| Crystal | Symmetry | Functional | Remark | Estimated band gap Eg [eV] |
|---|---|---|---|---|
| Y4AlSe2 | Cmcm | ML-r2SCAN+rVV10 | - | 0.00 |
| monoclinic Ca3Pd2Au4 intermetallic | C2/m, no. 12 | ML-r2SCAN | - | 0.00 |
| orthorhombic Cs2CoTeO4 | Cmc21, no. 36 | ML-r2SCAN+U | - | 2.92 |
| triclinic Na6Pa3Ti2Mn6Te21 | P-1, no. 2 | ML-r2SCAN+rVV10 | - | 0.04 |
| orthorhombic potassium copper phosphide (K3CuP4) | Pmmn, no. 59 | ML-r2SCAN | - | 0.91 |
| Au2IrAs | P21/m | ML-r2SCAN | - | 0.00 |
| tetragonal Li2Cd3Sc2O5S2 | I4/mmm, no. 139 | ML-r2SCAN | - | 1.87 |
| cubic Lu2Ge2O7 | Fd-3m, no. 227 | ML-r2SCAN+U | - | 4.17 |
| Ti5Zn2Au3 | Pmma | ML-r2SCAN | - | 0.00 |
| monoclinic lead tantalum oxide (Pb2Ta2O7) | C2/c, no. 15 | ML-r2SCAN+rVV10 | - | 2.80 |
| monoclinic HgTeS3 | Cc, no. 9 | ML-r2SCAN | - | 1.83 |
| Se8Mn7TeO16 | P-1 | ML-r2SCAN+U | - | 0.36 |
| orthorhombic Ti10FeMoRh intermetallic | Fmmm, no. 69 | ML-r2SCAN | - | 0.00 |
| cubic BaNa4SrMg2Sb4 | P-43m, no. 215 | ML-r2SCAN+rVV10 | - | 1.26 |
| MgZr3Te3Pd | Pmmn | ML-r2SCAN | - | 0.00 |
| rhombohedral Ta9MnZn3Ir11 intermetallic | R-3m, no. 166 | ML-r2SCAN | - | 0.00 |
| rhombohedral Mn6SbO12 | R-3, no. 148 | ML-r2SCAN+U | - | 0.00 |
| monoclinic LaIO5 | Cc, no. 9 | ML-r2SCAN | - | 2.32 |
| tetragonal Pr2CoIr3Ga4 intermetallic | P-4m2, no. 115 | ML-r2SCAN | 4f levels left out | 0.00 |
| CaSr2SnO5 | Immm | ML-r2SCAN | - | 3.08 |
| orthorhombic Ni13Cu3 intermetallic | Amm2, no. 38 | ML-r2SCAN | - | 0.00 |
| monoclinic cobalt titanium selenide (Co3TiSe5) | C2/m, no. 12 | ML-r2SCAN+rVV10 | - | 0.00 |
| tetragonal HfTiAlAu intermetallic | P4mm, no. 99 | ML-r2SCAN | - | 0.00 |
| monoclinic lithium zirconium iridium oxide (Li10Zr3Ir2O15) | C2/m, no. 12 | ML-r2SCAN+rVV10 | - | 0.21 |
| triclinic palladium bismuth oxide (Pd3Bi2O2) | P-1, no. 2 | ML-r2SCAN | - | 0.00 |
| trigonal potassium cesium titanium fluoride (KCsTiF6) | P312, no. 149 | ML-r2SCAN | - | 5.62 |
| tetragonal magnesium rhodium germanide (MgRh2Ge2) | I4/mmm, no. 139 | ML-r2SCAN | - | 0.00 |
| orthorhombic iron hydride (Fe3H2) | Cmcm, no. 63 | ML-r2SCAN | - | 0.00 |
| PtRh2Co6 | I212121 | ML-r2SCAN | - | 0.00 |
| monoclinic manganese titanium oxide (MnTiO4) | C2/c, no. 15 | ML-r2SCANh | - | 2.84 |
| tetragonal Cr5W4Rh intermetallic | P4/mmm, no. 123 | ML-r2SCAN | - | 0.00 |
| LuYZn2C2 | P42/mcm | ML-r2SCAN | - | 0.00 |